* Cs2La6Ge6Bi2Se11 (space group R3m): ML-r2SCAN and r2SCAN+rVV10 static dielectric constant 19.9